Estimates from a network trained on simulations for possibly hypothetical materials (not calculations)

Q: What does ML-r²SCAN give for CeOs2B2 (Fddd)?
A: The vibrational free energy at 1000 K is -302 meV atom⁻¹.